ML-r²SCAN+rVV10 with HSE06 band edges predicts that MoSi$_2$N$_4$ monolayer/PdTe$_2$ (remark: this method failed a lab check) has an n-SBH of 1.1 eV. ML-r2SCAN meta-GGA gives amorphous Sn$_{0.59}$La$_{0.34}$In$_{0.07}$O$_x$ (remark: a learned potential made the glass) a static dielectric constant of 17.